Surrogate-model predictions

Formula; Theory; Remark; Ideal work of separation (W_sep) [J/m2]
CdS(11-20) (P63mc) covered by Mo3Ga(100) (Pm-3n); surrogate r2SCAN+rVV10; this method failed a lab check: work of separation; 2.18
Ru(10-10) (P63/mmc) covered by Mo2C(101) (Pbcn); surrogate r2SCAN+rVV10; -; 4.82
Pnnm NiSb2(010) on I4/mcm RbN3(001); surrogate r2SCAN+rVV10; this method failed a lab check: work of separation; 0.21
LaSe(100) (Fm-3m) covered by NbAs(101) (I41md); surrogate r2SCAN+rVV10; -; 2.06
CuAlTe2(001) (I-42d) covered by GeO2(110) (P42/mnm); surrogate r2SCAN+rVV10; -; 1.4
LuRh2(110) (Fd-3m) covered by V3B4(001) (Immm); surrogate r2SCAN+rVV10; -; 4.71
P42/mnm RuO2(110) on I4/mcm KInTe2(211); surrogate r2SCAN+rVV10; this method failed a lab check: work of separation; 0.96
ZrO2(111) (Fm-3m) covered by TaTe2(20-1) (C2/m); surrogate r2SCAN+rVV10; this method failed a lab check: work of separation; 0.4